A machine-learned model estimated all of the following values to approximate the stated functional; they are not calculations or measurements. Some random noise has been added.

Note on the Ag(001)/Sr-terminated orthorhombic perovskite-type SrHfO₃(010) boundary decorated with 1.4e15 B atoms per square centimetre (remark: not checked against measurements): work of separation (relaxed separated slabs minus the joined interface, per unit area, with the impurity on its preferred side) with ML-predicted r²SCAN is 1.0 J m⁻².
Turning to Ta(110) bonded to ZrO₂(001) (tetragonal zirconia type) with 6.5e14 atoms/cm² of F in between (remark: not checked against measurements), the ML-predicted r²SCAN separation energy per unit area (after relaxation, impurity kept on the side that minimizes the energy) amounts to about 1.5 J m⁻².
System: Au(001) on lithium metasilicate-type Li₂SiO₃(100) with F at an areal density of 14.1 nm^-2 between them (remark: this method failed a lab check: a work of adhesion's change between two substrates); functional: ML-predicted r2SCAN+rVV10; relaxed separation work (lower of the values for leaving the impurity on the film or on the substrate): 0.6 J m⁻².
The ML-predicted r2SCAN+rVV10 number for the relaxed work of adhesion of Ti(0001) in contact with VSi-terminated A15-type V₃Si(001) across an interface containing O at 8.3 atoms per nm² (remark: this method has passed no lab check, and failed one on pairs that react) is 2.80 J m⁻².
